A fitted model's guesses for real and hypothetical materials (not first-principles results)

FrCuGeIrO5 (P2_1/m); ML-r²SCAN+U; average electron effective mass 6 mₑ
NaSbH (P1); ML-r²SCAN; average electron effective mass 0.3 mₑ
BaLaAgTeSe2 (Cmcm); ML-r²SCAN+rVV10; average electron effective mass 0.8 mₑ
BaPb5S6 (C2/m); ML-r²SCAN+rVV10; average electron effective mass 0.25 mₑ
Y3CuSi3S11 (P21/c); ML-r²SCAN; average electron effective mass 1.8 mₑ
LiMnFeReI9 (I-4); ML-r²SCAN+U+rVV10; average electron effective mass 4 mₑ
CaBe(TeO3)2 (C2/c); ML-r²SCAN+rVV10; average electron effective mass 2.0 mₑ
Zr12TiSn3O32 (zirconium titanium tin oxide) (I-43m); ML-r²SCAN; average electron effective mass 4 mₑ
LaY3Al12Te24 (lanthanum yttrium aluminum telluride) (P-1); ML-r²SCAN+rVV10; average electron effective mass 1.0 mₑ
barite-type BaSeO4; ML-r²SCAN; average electron effective mass 0.6 mₑ
EuMg3(BF4)8 (P-1); ML-r²SCAN+rVV10; average electron effective mass 0.9 mₑ
Mg9Sn5Rh4Se12O8 (P-1); ML-r²SCAN+U; average electron effective mass 0.8 mₑ
C24H16Mo3N4O9 (C2); ML-r²SCAN+rVV10; average electron effective mass 10 mₑ
CaPbMo2O8 (C2); ML-r²SCAN; average electron effective mass 2.5 mₑ
Ca3LaSb3 (R-3); ML-r²SCAN+rVV10; average electron effective mass 1.0 mₑ
BaPd2F8 (barium palladium fluoride) (C2/m); ML-r²SCAN; average electron effective mass 3 mₑ
ZnGaAsS (P-4); ML-r²SCAN; average electron effective mass 0.13 mₑ
C9H7ClN2Se2 (P-1); ML-r²SCAN+rVV10; average electron effective mass 4 mₑ
InCuTiSe3 (indium copper titanium selenide) (R3); ML-r²SCAN; average electron effective mass 1.4 mₑ
NaFe2F6 (sodium iron fluoride) (P4_2nm); ML-r²SCAN+U; average electron effective mass 35 mₑ
CsGeBr3 (Pm-3m); ML-r²SCAN+rVV10; average electron effective mass 0.19 mₑ
PrBO3 (P-1); ML-r²SCAN; average electron effective mass 3 mₑ
C28H20CoN8O12 (C2); ML-r²SCAN+rVV10; average electron effective mass 11 mₑ
LiYVWO6 (P21); ML-r²SCAN+U; average electron effective mass 9 mₑ